ML-r2SCAN+rVV10 predicts that a neutral Se vacancy in Mg2Ga2Ge2Te3Se5 (space group P21) (Se-rich) has a defect formation energy of 2.02 eV. ML-DFT (r2SCAN) gives neutral Va_{Cr} in spinel CuCr2Se4 (chromium chemical potential at its upper limit) a defect formation energy of 4.07 eV. ML-DFT (r2SCAN) gives a neutral C vacancy in V2MgC3 (space group P-3m1) (C-rich) a defect formation energy of -0.44 eV. ML-DFT (r2SCAN) predicts that neutral Va_{Al} in cubic Ba2AlSbO6 (space group No. 225) (aluminum chemical potential at its upper limit) has a defect formation energy of 12.11 eV. ML-r2SCAN+U predicts that neutral Va_{O} in tetragonal MgFeInO4 (space group No. 91) (oxygen chemical potential at its upper limit) has a defect formation energy of 4.48 eV. ML-DFT (r2SCAN) gives neutral Va_{Pd} in orthorhombic Ti3PdC (space group No. 63) (palladium chemical potential at its upper limit) a defect formation energy of 2.87 eV. ML-DFT (r2SCAN) gives neutral Va_{Tl} in tetragonal TlCu2AgSeS3 (space group No. 121) (thallium chemical potential at its upper limit) a defect formation energy of 2.54 eV. ML-DFT (r2SCAN) gives a neutral Al vacancy in TaTe13Pd2Al4 (space group C2/m) (Al-rich) a defect formation energy of 2.38 eV.